{"compound": "Y2V15Si14O3", "space_group": "C2/c, monoclinic", "method": "ML-r²SCAN", "maximum local spin magnetic moment μ_spin within a sphere [μB]": 0.82}
{"compound": "NiFe2GeSi2O4F12", "space_group": "C2/c, monoclinic", "method": "ML-r²SCAN+rVV10", "atomisation energy per atom [eV per atom]": 5.02}